Estimated by a model fitted to DFT

SiC (space group P63mc), vacancy-assisted Sn on C sites (with V_C) [0], 4H | ML-predicted HSE06 | activation energy for migration 5.79 eV
In2O3 (space group Ia-3), Sr hopping via vacancies, bixbyite, on In's site, paired with a vacancy of In, charge -4 | ML-estimated HSE06 | diffusion barrier 2.27 eV
bulk 2H-MoS2, interstitial H atom with charge +1 | estimated r2SCAN | migration barrier 0.54 eV
cubic gallium antimonide (GaSb) (space group F-43m, #216), vanadium hopping between interstitial positions, zinc-blende, +1 charge state | ML-hybrid DFT (HSE06) | migration barrier 0.87 eV
HfZrO4, N interstitial in the -1 charge state, ordered ferroelectric | ML-predicted r2SCAN | long-range migration barrier 0.99 eV
zinc-blende BAs, Ta on interstitial sites [+4] | ML-predicted r2SCAN | migration enthalpy 2.75 eV
ZnTe, -1 state of diffusing C interstitials, zinc-blende | surrogate r2SCAN | migration energy 0.64 eV
β-Ga2O3, W interstitial with charge 0 | estimated r2SCAN | energy barrier for diffusion (excluding formation) 1.19 eV